These calculated values have been blurred a little, so none is exact

monoclinic HfO2, Si on Hf's site next to interstitial N | approximate HSE06 (remark: N_i can rearrange into a lower defect) | binding energy (positive if they attract) (Si_Hf(0) + N_i(+1) → Si_Hf–N_i(+1)): 1.31 eV
β-Ga2O3, nearest-neighbour configuration of Zn at a site normally held by Ga and a single In atom replacing Ga | approximate HSE06 | Fermi-level-dependent binding energy at mid-gap: 0.12 eV
germanium, complex of a Ge vacancy and a H_i interstitial | approximate HSE06 | binding energy of the complex formed via v_Ge(-1) + H_i(-1) → v_Ge–H_i(-2): 1.82 eV
wurtzite GaN, substitutional Mg on the Ga sublattice next to Si replacing a Ga atom | approximate HSE06 | binding energy (positive if they attract) (Mg_Ga(-1) + Si_Ga(+1) → Mg_Ga–Si_Ga(0)): 0.95 eV
zinc-blende GaAs (space group F-43m), Cu on Ga's site next to S on As's site | approximate HSE06 | association energy for Cu_Ga(-2) + S_As(+1) → Cu_Ga–S_As(-1): 0.56 eV
4H-SiC, Al on Si's site next to Ti on Si's site | approximate HSE06 (remark: a level of Al_Si(0) may be missing) | charge-neutral pair binding energy: -0.29 eV
Hf0.5Zr0.5O2 in hafnia's polar orthorhombic form, with Hf and Zr in alternate (001) planes, F substituting for O and La occupying one Zr site on neighbouring sites | approximate HSE06 | stabilization energy of the pair in F_O(+1) + La_Zr(0) → F_O–La_Zr(+1): 0.33 eV
silicon, S in place of one Si atom beside Ga in place of one Si atom | approximate HSE06 | association energy for Ga_Si(-1) + S_Si(+1) → Ga_Si–S_Si(0): 0.92 eV